Surrogate-model predictions

* film of fcc Ni(110) on orthorhombic Hf3AlN(001): ML-estimated r2SCAN+rVV10 interfacial work of separation 4.48 J/m^2
* film of cubic RuSi(110) on rhombohedral BaTiO3(11-20): ML-estimated r2SCAN+rVV10 interfacial work of separation 1.35 J/m^2